Read every value below as a machine-learned estimate of what the stated method would give, not as a calculation or measurement. Some random noise has been added.

This section concerns the interface between Pb(111) and V-ended V2AlC(0001) (211 MAX structure) containing an amount of H equivalent to 1.00 ML (remark: this method has passed no lab check, and failed one on pairs that react), whose relaxed separation work in estimated r2SCAN+rVV10 is about 1.2 J/m².
The estimated r2SCAN+rVV10 work of separation (relaxed separated slabs minus the joined interface, per unit area, with the impurity on its preferred side) for the Pt(001)/rock salt-type MgO(110) stack with C impurities at 2.0e14 cm⁻² between the layers (remark: this method failed a lab check: a work of adhesion's change between two substrates) is about 2.3 J/m².
For the CoAl(110)/rhombohedral MoB2-type MoB2(01-12) junction incorporating 13.9 atoms/nm² of Cr (remark: not checked against measurements), we find the estimated r2SCAN relaxed interfacial work of separation to be about 3.56 J/m2.
This section concerns the Au(001)/scheelite-type HfGeO4(001) interface after the addition of 7.7 atoms of B per square nanometre (remark: not checked against measurements), whose work of separation in estimated r2SCAN is about 0.8 J/m2.
At the estimated r2SCAN+rVV10 level, the relaxed separation work for the Cr(110)-on-Pb-ended PbTiO3(100) (tetragonal perovskite structure) interface carrying 4.1e14 O atoms per square centimetre (remark: this method failed a lab check: a work of adhesion's change between two substrates) is about 0.97 J/m².
The estimated r2SCAN+rVV10 result for the relaxed adhesion energy (work per area to split the interface, minimized over which surface keeps the impurity) of the CuAu(101)/rock salt-type TaN(110) interface with 0.75 ML of B (remark: this method has passed no lab check, and failed one on pairs that react) is 2.58 J/m2.
The entry for a layer of Nb(110) on a substrate of fluorite-type BaF2(110) with 13.4 N atoms per square nanometre sandwiched between them (remark: not checked against measurements) records the estimated r2SCAN film-substrate work of separation (including relaxation, with the impurity remaining on the surface where it is more stable) as 0.6 J/m².
With estimated r2SCAN, the relaxed separation work for Sn(100) on MoO2(-101) (tugarinovite structure) with N at 0.92 monolayer coverage between them (remark: not checked against measurements) is 0.4 J/m2.
